Estimates, from a fitted model

# ML-estimated forbidden gap [eV]; ML-estimated incompressibility [GPa]; ML-estimated dielectric constant; ML-estimated elastic modulus E [GPa]; ML-estimated Debye temperature [kelvins]
Rb2NaBiCl6 [Fm-3m] 3.18 19.8 10.8 25.5 180
BrF 2.71 9.6 4.59 15.4 144
Zn2Cu3In3S8 1.82 68 10.5 73 282
KNdO2 5.07 76 13.8 115 370
Co2Zn0.9Mg0.1O4 2.08 225 10.0 218 558
Cs2Mg6S7 [P42nm] 4.26 35.2 8.1 46.0 286
CsGaO2 4.92 69 9.9 78 292
TeMo2O3 [P63/mmc] 1.24 88 16.8 128 321
Ba0.98Sr0.02Ag2GeSe4 1.52 38.5 12.5 39.3 171
Ba2Bi0.2As1.8Se5 1.37 29.3 21.6 41.6 188
Ba2YNb0.9Tc0.1O6 2.18 145 36.1 202 453
Na4(TiSe5)3 1.36 25.5 15.2 31.4 196
Zr3Cu4S14 1.61 53 13.7 70 301
Nd2CoCuSe5 0.76 68 19.9 78 234
Na5V3O10 3.20 46.2 7.1 63 406
GdN3O9 5.06 32.7 5.9 34.9 274
Sr2SiSe3.88S0.12 2.87 36.1 10.9 45.7 218
Cs2CuI2Br2 1.71 12.2 6.3 13.6 102
Bi0.18Gd0.82B3O6 5.42 121 9.2 153 539
BaNa2Nb2O7 3.37 98 52 138 440
InP0.75Sb0.25 0.89 62 14.0 75 266
Cu2ZnSn0.4Si0.6Se4 1.52 67 10.8 71 259
HfHo2Se5 0.81 76 23.1 95 237
FeBr0.06I2.94 [R-3] 2.13 14.0 7.1 21.0 125
RbLa3Se5 2.25 42.5 16.2 57 205
Pr2ZnS4 2.55 68 17.2 81 287
TaBi5S7Br6 1.68 26.8 39.8 34.4 153
SnH5CI2.45Br0.55Pd2 [Amm2] 1.90 19.7 8.7 23.5 151
Cd0.9Mn0.1S 2.56 61 9.9 48.3 216
Fe0.3Co0.7Cl2 3.56 24.6 5.4 31.3 209
Rb3Sn2Sb2I17 1.65 10.3 12.4 13.5 100
Gd0.97Sm0.03BSb2O8 3.48 123 11.1 138 406